Surrogate-model predictions

According to surrogate r²SCAN+rVV10, I4/m Nb5Te4(110) on Pm-3m SrHg(100) has a work of separation of 1.2 J/m².
According to surrogate r²SCAN+rVV10, ZnAl2O4(100) grown on LiCl(100) has a work of separation of 0.9 J/m².